Surrogate-model predictions

Within surrogate HSE06, a Ni interstitial beside K at a Ca site in fluorite CaF2 (remark: shallow levels aren't counted) is found to have a ε(0/-1) above the valence band maximum of 5.72 eV.

A complex of Ca at a Zn site and S on the O site in wurtzite ZnO (space group P63mc) was studied in estimated HSE06, where its binding energy (positive if they attract) (Ca_Zn(0) + S_O(+2) + h⁺ → Ca_Zn–S_O(+3)) equals 0.14 eV.

Within estimated HSE06, the first-neighbour pair formed by the V_N defect and Na at an interstitial site in β-Si3N4 is found to have a binding energy associated with v_N(-1) + Na_i(+1) → v_N–Na_i(0) of 1.98 eV.

The 1NN complex of the Zn_Al substitutional defect with one Na atom in place of a host Al atom in wurtzite AlN (space group P63mc) was studied in surrogate HSE06, where its binding energy (positive if they attract) (Fermi level at the conduction band's bottom) equals -1.09 eV.

Within ML-predicted HSE06, P substituting for C paired with Se substituting for Si in β-SiC (remark: shallow levels aren't counted) is found to have a E(+2/+1) − E_VBM of 1.53 eV.

Al in place of one Ga atom next to a Mn_i interstitial in β-Ga2O3 was studied in ML-predicted HSE06, where its binding energy when E_F lies at mid-gap equals -0.02 eV.

Within ML-estimated HSE06, I in place of one O atom next to Mn on the Al site in θ-Al2O3 is found to have a binding energy associated with I_O(0) + Mn_Al(-1) → I_O–Mn_Al(-1) of 1.06 eV.

Ag on Ga's site next to a vacancy of Ga in zinc-blende GaAs (space group F-43m) was studied in ML-HSE06 (remark: shallow levels aren't counted), where its thermodynamic charge transition level (0/-1) from the valence band equals 0.36 eV.

Sb migration by the vacancy mechanism in ZrN (space group Fm-3m) (rock-salt, on N's site, paired with a vacancy of N) was studied in estimated r2SCAN, where its kinetic barrier to long-range diffusion equals 3.99 eV.

Within ML-HSE06, Hf at an In site next to Se on the O site in cubic In2O3 is found to have a binding energy with pair and constituents neutral of -0.17 eV.

Na in place of one Hf atom paired with a Be interstitial in polar orthorhombic HfO2 was studied in surrogate HSE06 (remark: shallow levels aren't counted), where its transition level below conduction band (+2/+1) equals 5.53 eV.

A Mg atom occupying a B site beside a C atom occupying a N site in bulk hexagonal BN was studied in ML-estimated HSE06, where its complex binding energy, C_N(-1) + Mg_B(-1) → C_N–Mg_B(-2) equals -1.58 eV.

Ag on Si's site next to Te on Si's site in diamond cubic Si (space group Fd-3m) was studied in ML-HSE06 (remark: shallow levels aren't counted), where its +2/+1 ionization level above the VBM equals 0.03 eV.

Lanthanum in place of one titanium atom next to a P_Ti substitution in tetragonal SrTiO3 was studied in ML-HSE06, where its binding energy (attraction positive) for La_Ti(0) + P_Ti(+1) → La_Ti–P_Ti(+1) equals 0.29 eV.

The nearest-neighbour pair of Re on the Mo sublattice and a single Mn interstitial in bulk 2H-MoS2 was studied in estimated HSE06, where its binding energy (positive if they attract) (Re_Mo(+1) + Mn_i(+1) → Re_Mo–Mn_i(+2)) equals 0.04 eV.

Substitutional Be on the Si sublattice diffusing with a Si vacancy in orthorhombic NiSi was studied in ML-predicted r2SCAN, where its long-range migration barrier equals 1.22 eV.

Within estimated r2SCAN, H_i carrying total charge +1 in ZnTe (space group F-43m) (zinc-blende) is found to have a migration energy of 0.5 eV.

Within ML-estimated HSE06, K on Sn's site next to Ti on Sn's site in alpha-SnO is found to have a binding energy when E_F lies at the valence band's top of 0.17 eV.

Within ML-estimated HSE06, a Cr_i interstitial beside Sc replacing a C atom in diamond is found to have a binding energy evaluated at the valence band's top of 2 eV.

The La_Zr-V_Zr pair in monoclinic ZrO2 was studied in ML-estimated HSE06 (remark: shallow levels aren't counted), where its -1/-3 ionization level above the VBM equals 2.13 eV.

Mg occupying one Hf site next to a single Mg atom replacing Hf in HfSiO4 (space group I41/amd) was studied in ML-HSE06, where its fixed-charge binding energy (q = 0) equals 1.12 eV.

In occupying one Ge site and a single Li atom replacing Ge on neighbouring sites in rutile GeO2 was studied in ML-predicted HSE06, where its pair binding energy at total charge -3 equals -0.42 eV.

The nearest-neighbour configuration of Cu at a site normally held by Sn and substitutional Ga on the Sn site in rutile SnO2 was studied in surrogate HSE06 (remark: shallow levels aren't counted), where its -2/-3 level relative to the VBM equals 2.09 eV.

Within ML-HSE06, the C_O-Sc_O complex in bixbyite Sc2O3 (remark: shallow levels aren't counted) is found to have a transition level above valence band (+1/-1) of 4.14 eV.

The O_Mg-Li_i pair in B1 MgO was studied in ML-estimated HSE06, where its binding energy evaluated at the valence band's top equals -0.15 eV.

Within ML-estimated HSE06, interstitial Ta diffusion in YF3 (space group Pnma) (orthorhombic, charge +5) is found to have a kinetic barrier to long-range diffusion of 2.38 eV.

F hopping via vacancies in ZnS (space group F-43m) (zinc-blende, on S's site, paired with a vacancy of S, charge +1) was studied in surrogate r2SCAN, where its diffusion barrier equals 2.47 eV.

The nearest-neighbour configuration of the Sn_Si substitutional defect and a vacant O site in α-quartz SiO2 was studied in ML-predicted HSE06 (remark: shallow levels aren't counted), where its CBM-referenced depth of ε(+2/0) equals 5.65 eV.

A complex of a Mg_W substitution and O substituting for Se in bulk 2H-WSe2 was studied in ML-predicted HSE06, where its pair binding energy for a Fermi level at mid-gap equals 0.71 eV.

The nearest-neighbour configuration of the Be_Si substitutional defect and the Be-on-Si substitution in Si2N2O (space group Cmc21) was studied in ML-predicted HSE06, where its binding energy (positive if they attract) (Be_Si(-2) + Be_Si(-2) → Be_Si–Be_Si(-4)) equals -2.31 eV.

C at an interstitial site and the As-on-Ge substitution on neighbouring sites in germanium was studied in surrogate HSE06, where its binding energy of the complex formed via As_Ge(+1) + C_i(-1) + e⁻ → As_Ge–C_i(-1) equals 0.76 eV.

Within ML-HSE06, the 1NN complex of the Cl_O substitutional defect with Co at an interstitial site in wurtzite BeO is found to have an energy released by the reaction Cl_O(+1) + Co_i(+1) → Cl_O–Co_i(+2) of -0.67 eV.